Machine-learning estimates, not calculations

Fm-3m Al(100) on R-3m Sr2NBr(10-14) by surrogate r²SCAN+rVV10 (remark: this method failed a lab check: work of separation) => work per unit area to separate the interface into two free surfaces 1.04 J m⁻²
calcium ferrite-type SrIn₂O₄(001)/cubic CdTe(100) stack by surrogate r²SCAN+rVV10 => work per unit area to separate the interface into two free surfaces 0.66 J m⁻²
cubic Rb₂Se(111)/tetragonal Rb₂HgO₂(001) stack by surrogate r²SCAN+rVV10 => work per unit area to separate the interface into two free surfaces 0.25 J m⁻²
tetragonal CuGaSe₂(101)/monazite-type LaVO₄(010) stack by surrogate r²SCAN+rVV10 => work per unit area to separate the interface into two free surfaces 0.43 J m⁻²
Im-3m Ta(111) on Pm-3m ZrRu(110) by surrogate r²SCAN+rVV10 => work per unit area to separate the interface into two free surfaces 3.94 J m⁻²
bcc Cs(100)/cubic Ir₃Ge₇(100) stack by surrogate r²SCAN+rVV10 => work per unit area to separate the interface into two free surfaces 1.42 J m⁻²
orthorhombic IrSi(011)/rhombohedral Bi₂Se₃(0001) stack by surrogate r²SCAN+rVV10 (remark: this method failed a lab check: work of separation) => work per unit area to separate the interface into two free surfaces 0.64 J m⁻²
tetragonal CoSn₂(101)/tetragonal YSi₂(001) stack by surrogate r²SCAN+rVV10 => work per unit area to separate the interface into two free surfaces 1.68 J m⁻²
cubic Cu₃Au(110)/orthorhombic BiVO₄(010) stack by surrogate r²SCAN+rVV10 (remark: this method failed a lab check: work of separation) => work per unit area to separate the interface into two free surfaces 1.12 J m⁻²
hexagonal Tb(0001)/cubic Na₂Se(110) stack by surrogate r²SCAN+rVV10 (remark: this method failed a lab check: work of separation) => work per unit area to separate the interface into two free surfaces 0.91 J m⁻²
Chevrel-phase Mo₃Te₄(10-11)/tetragonal Ir₃Si(101) stack by surrogate r²SCAN+rVV10 => work per unit area to separate the interface into two free surfaces 1.77 J m⁻²
matlockite-type BaHBr(001)/cubic NaF(100) stack by surrogate r²SCAN+rVV10 => work per unit area to separate the interface into two free surfaces 0.24 J m⁻²
P63/mmc NiAs(10-10) on Fm-3m VH2(111) by surrogate r²SCAN+rVV10 => work per unit area to separate the interface into two free surfaces 1.48 J m⁻²
cubic SrMg(110)/tetragonal NaMgAs(101) stack by surrogate r²SCAN+rVV10 (remark: this method failed a lab check: work of separation) => work per unit area to separate the interface into two free surfaces 0.79 J m⁻²
Pm-3m HfRu(100) on Aea2 Si2CN4(100) by surrogate r²SCAN+rVV10 (remark: this method failed a lab check: work of separation) => work per unit area to separate the interface into two free surfaces 2.68 J m⁻²
orthorhombic YGe(010)/monoclinic Cu₆Sn₅(110) stack by surrogate r²SCAN+rVV10 => work per unit area to separate the interface into two free surfaces 2.11 J m⁻²
orthorhombic TaNi₃(100)/cubic ZrC(100) stack by surrogate r²SCAN+rVV10 => work per unit area to separate the interface into two free surfaces 3.07 J m⁻²
tetragonal NbTe₄(110)/tetragonal Ti₂N(111) stack by surrogate r²SCAN+rVV10 => work per unit area to separate the interface into two free surfaces 2.61 J m⁻²
TiN(001)–La(001) interface by surrogate r²SCAN+rVV10 (remark: this method has passed no lab check, and failed one on pairs that react) => reversible work per unit area to separate the interface into two free surfaces 1.56 J m⁻²
Al(001) on CaWO4(001) (scheelite structure) by surrogate r²SCAN+rVV10 (remark: this method failed a lab check: a work of adhesion's change between two substrates) => reversible work per unit area to separate the interface into two free surfaces 0.55 J m⁻²
cubic Ge(110)/hexagonal YSF(10-10) stack by surrogate r²SCAN+rVV10 => work per unit area to separate the interface into two free surfaces 0.71 J m⁻²
tetragonal Ti₅Se₄(110)/cubic LaMg(110) stack by surrogate r²SCAN+rVV10 => work per unit area to separate the interface into two free surfaces 1.59 J m⁻²
MAX-phase Zr₂InN(0001)/cubic CuI(110) stack by surrogate r²SCAN+rVV10 (remark: this method failed a lab check: work of separation) => work per unit area to separate the interface into two free surfaces 1.89 J m⁻²
cubic ScPt₃(111)/orthorhombic InSbS₃(001) stack by surrogate r²SCAN+rVV10 (remark: this method failed a lab check: work of separation) => work per unit area to separate the interface into two free surfaces 1.62 J m⁻²
CsCl-type ErMg(100)/β-Co(100) stack by surrogate r²SCAN+rVV10 => work per unit area to separate the interface into two free surfaces 3.23 J m⁻²
orthorhombic TiGe₂(010)/rhombohedral B₁₃C₂(0001) stack by surrogate r²SCAN+rVV10 => work per unit area to separate the interface into two free surfaces 2.83 J m⁻²
cubic Laves phase ScNi₂(100)/body-centered cubic Li(100) stack by surrogate r²SCAN+rVV10 => work per unit area to separate the interface into two free surfaces 2.18 J m⁻²
tetragonal Ta₂B(211)/cubic ScAl₃(110) stack by surrogate r²SCAN+rVV10 => work per unit area to separate the interface into two free surfaces 3.38 J m⁻²
α-Ga(001)/face-centered cubic Ni(100) stack by surrogate r²SCAN+rVV10 => work per unit area to separate the interface into two free surfaces 3.75 J m⁻²
orthorhombic AuSn₄(110)/cubic NbN(100) stack by surrogate r²SCAN+rVV10 => work per unit area to separate the interface into two free surfaces 1.04 J m⁻²
P63/mmc MoSe2(0001) on R-3 CaSnF6(01-12) by surrogate r²SCAN+rVV10 => work per unit area to separate the interface into two free surfaces 0.15 J m⁻²
orthorhombic Cu₂GeTe₃(010)/orthorhombic BaAg₂(011) stack by surrogate r²SCAN+rVV10 => work per unit area to separate the interface into two free surfaces 1.35 J m⁻²